Estimates, from a fitted model

For each compound: ML-estimated band gap energy [eV]; ML-estimated linear thermal expansion coefficient [ppm/K]; ML-estimated thermal conductivity λ [W/(cm K)]
Bi7Br11O5 is 2.52 25.4 0.0061
Ca2InCrO5 is 2.77 11.0 0.0326
GeS0.1Se0.9 is 1.21 14.3 0.0136
Bi0.46Sb1.54Se2.96O0.04 is 0.93 17.4 0.0061
P31c NaSrPO4 is 7.30 15.8 0.0188
C2/c Tl2Be3Se4 is 2.19 15.2 0.0150
Cmc21 ZrSiTe4 is 0.77 13.1 0.0115
LiAl5O8 is 7.61 7.8 0.066
Fe9Na9O16 is 2.03 11.7 0.069
KSbTe2 is 0.50 25.5 0.0080
Pd3AsSe4Cl is 1.35 12.4 0.0151
Lu0.23Tb0.77VO4 is 3.55 4.6 0.067
Cmce Ca1.5Sr1.5AlSb3 is 0.83 14.4 0.0139
B13N1.9As0.1 is 2.53 6.5 0.52
Na0.4Li0.6VO3 is 2.95 19.1 0.0239
CsNa1.9K0.1Sb is 0.83 35.4 0.0065
Cs3V2SbSe11 is 1.18 25.7 0.00490
Ge0.75Sn0.25Se2 is 2.07 10.7 0.0151
K0.85Li0.15TaN2 is 2.27 15.0 0.0431
K0.92Na0.08F is 10.34 34.0 0.0352
Li3WO4F is 5.17 20.5 0.0224
GeNaNdO4 is 4.99 11.3 0.0259
Li2Al2SiSe6 is 3.62 11.6 0.0181
P63mc Zn0.78Co0.22O is 3.12 5.6 0.128